Surrogate-model predictions

{"formula": "monoclinic HfO2", "sg": "P21/c", "case": "In_Hf-V_Hf complex", "xc": "estimated HSE06", "binding energy (positive if they attract) (between neutral defects) [eV]": 0.8}